Estimated by a model fitted to DFT

* HfO2 (Pca21), S on O's site next to Zr on Hf's site: ML-HSE06 (remark: shallow levels aren't counted) charge-state transition level (4+/6+) under the CBM 5.13 eV